Estimated by a model fitted to DFT

Calculations on the complex formed by nitrogen on the oxygen site and phosphorus on the oxygen site in low quartz (SiO2) with ML-hybrid DFT (HSE06) (remark: shallow levels aren't counted) yield a double donor level (2+/+) above Ev of 1.72 eV.

Calculations on Sn on Al's site next to interstitial Na in wurtzite AlN in P63mc with ML-hybrid DFT (HSE06) (remark: shallow levels aren't counted) yield an acceptor level (0/−) above Ev of 5.42 eV.

Calculations on the complex formed by the gallium self-interstitial and the gallium self-interstitial in wurtzite GaN in P6_3mc, #186 with ML-estimated hybrid DFT (HSE06) (remark: shallow levels aren't counted) yield a double donor level (2+/+) above Ev of 2.78 eV.

Calculations on the complex formed by tantalum on the indium site and a copper interstitial in bixbyite In2O3 in Ia-3, #206 with ML-hybrid DFT (HSE06) (remark: shallow levels aren't counted) yield a double donor level (2+/+) above Ev of 2.45 eV.

With estimated hybrid DFT (HSE06), we obtain for a hafnium divacancy in monoclinic HfO2 in P2_1/c, #14 (remark: shallow levels aren't counted) a transition level (0/2−) above Ev of 1.73 eV.

Calculations on the complex formed by nitrogen on the oxygen site and zinc on the zirconium site in ordered Hf0.5Zr0.5O2 in Pc, #7 (an ordered alloy) with ML-predicted hybrid DFT (HSE06) (remark: shallow levels aren't counted) yield a transition level (+/−) above Ev of 2.45 eV.

With ML-hybrid DFT (HSE06), we obtain for the complex formed by boron on the carbon site and a nitrogen interstitial in 4H-SiC (remark: shallow levels aren't counted) a double donor level (2+/+) above Ev of 0.99 eV.

With ML-hybrid DFT (HSE06), we obtain for Ni on Ga's site next to Si on Ga's site in beta-Ga2O3 in C2/m (remark: shallow levels aren't counted) a donor level (+/0) above Ev of 1.15 eV.

With surrogate hybrid DFT (HSE06), we obtain for the complex formed by potassium on the aluminum site and lithium on the aluminum site in corundum (Al2O3) (remark: shallow levels aren't counted) a double acceptor level (−/2−) above Ev of 2.06 eV.

Calculations on the complex formed by lanthanum on the zirconium site and a nickel interstitial in monoclinic ZrO2 with surrogate hybrid DFT (HSE06) (remark: shallow levels aren't counted) yield a triple donor level (3+/2+) above Ev of 0.34 eV.

With estimated hybrid DFT (HSE06), we obtain for the complex formed by a tin substitutional and a sodium interstitial in diamond (C) (remark: shallow levels aren't counted) a transition level (+/−) above Ev of 5.09 eV.

Calculations on the complex formed by rhenium on the silicon site and a hydrogen interstitial in β-Si3N4 with ML-estimated hybrid DFT (HSE06) (remark: shallow levels aren't counted) yield a donor level (+/0) above Ev of 2.22 eV.